Rough figures, taken from calculations and perturbed at random.

We report the approximate r2SCAN meta-GGA transition level (+/−) above E_v for interstitial hydrogen (H_i) in cubic zinc telluride (ZnTe) (F-43m, #216) as 0.7 eV.
For the GaAs0.625P0.375–Al0.875Ga0.125P heterointerface on GaAs(001), the conduction band step from the first layer to the second layer at the approximate HSE06 with spin–orbit coupling level of theory is about -0.71 eV.
As for nitrogen incorporated on the carbon sublattice next to sulfur incorporated on the carbon sublattice (N_C–S_C) in 4H-carborundum (remark: at or just beyond a band edge in HSE06), the acceptor ionization energy (0/−) with approximate r2SCAN meta-GGA comes out at 2.70 eV.
The predicted valence band step from the substrate to the film for a hexagonal MoS2(0001)/LaSF(001) stack, using approximate r2SCAN+rVV10 with HSE06 band edges, is about 1.1 eV.
We consider the AlAs/GaAs(001) heterostructure with an interfacial As atom replaced by Bi (impurity sheet density 1.56×10¹⁴ cm⁻²), for which the approximate HSE06 hybrid DFT ΔE_seg (AlAs bulk → interface) is -0.4 eV.
Note on Ba on Hf's site next to Ta on Hf's site in monoclinic HfO2 (P21/c): energy of the lowest-lying structure found with net charge -1 and pair distance 4.54 Å, referenced to the closest pair with approximate r2SCAN meta-GGA is 0.37 eV.
As for Sb(0001)/BaWO4(101), the Schottky barrier Φ_n with approximate r2SCAN+rVV10 with HSE06 band edges comes out at about 3.67 eV.
The approximate r2SCAN meta-GGA result for the partitioning energy (bulk Ge minus bulk Si) of Li as an interstitial at the interface of Ge on Si(110) (1.59×10¹⁴ per cm²) is -0.11 eV.
For reference, the approximate r2SCAN with HSE06 band edges Schottky barrier Φ_p for GaN(000-1) contacted by Sc5Si3 (remark: this method failed its lab check) is about 1.79 eV.
The approximate r2SCAN meta-GGA ΔE_seg (Si0.25Ge0.75 bulk → interface) for P in place of Ge or Si at the interface of Ge on Si0.25Ge0.75(001) (1.59×10¹⁴ per cm²) (remark: the alloy is an ordered stand-in) is -0.03 eV.
[approximate r2SCAN with HSE06 band edges] The Schottky barrier Φ_n for TaGe2 on InP(110) (remark: this method failed a lab check: a barrier's change between two contacts on one III–V crystal; this method failed a lab check: a barrier's change between two nitrides or other such compounds on Si or Ge) is 0.55 eV.
The E_bind (neutral defects, positive = bound) for Cl on C's site next to Mg on Si's site in 4H-SiC (P63mc), according to approximate HSE06 hybrid DFT, is 6.49 eV.
